Calculated results with some random noise added

Within approximate hybrid DFT (HSE06), the Fᵢ-Hᵢ associate in monoclinic HfO₂ (P2₁/c) (remark: F_i–H_i can rearrange into a lower defect; F_i can rearrange into a lower defect) is found to have a binding energy (isolated defects minus complex) for Fᵢ′ + Hᵢ′ -> (Fᵢ–Hᵢ)′′ of -0.36 eV.

The Hf_Zr-Oᵢ associate in monoclinic ZrO₂ was studied in approximate hybrid DFT (HSE06), where its binding energy (isolated defects minus complex) for neutral defects equals 0.02 eV.

The C_As-Si_As associate in cubic BAs was studied in approximate hybrid DFT (HSE06), where its binding energy (isolated defects minus complex) for neutral defects equals -0.77 eV.

Within approximate hybrid DFT (HSE06), the Hᵢ-Hᵢ associate in zircon (ZrSiO₄) is found to have a binding energy (isolated defects minus complex) for Fermi level at the host's own trapped electron's level of -0.67 eV.

The Hf_Al-V_Al associate in wurtzite AlN (P6₃mc) was studied in approximate hybrid DFT (HSE06) (remark: v_Al can rearrange into a lower defect), where its binding energy (isolated defects minus complex) for Hf_Al• + V_Al′′ -> (Hf_Al–V_Al)′ equals 1.97 eV.

Within approximate hybrid DFT (HSE06), the Cu_Zn-Ga_Zn associate in wurtzite ZnO (P6₃mc) is found to have a binding energy (isolated defects minus complex) for neutral defects of 0.58 eV.

Within approximate hybrid DFT (HSE06), the Ca_Al-Zn_Al associate in sapphire (Al₂O₃) (remark: the host may rearrange around Ca_Al–Zn_Al(+2)) is found to have a binding energy (isolated defects minus complex) for Ca_Al• + Zn_Al• -> (Ca_Al–Zn_Al)•• of 0.41 eV.

Within approximate hybrid DFT (HSE06), the F_O-Oᵢ associate in cubic Y₂O₃ (Ia3̄) (remark: the host may rearrange around F_O–O_i(+1)) is found to have a binding energy (isolated defects minus complex) for F_O• + Oᵢ× -> (F_O–Oᵢ)• of -0.37 eV.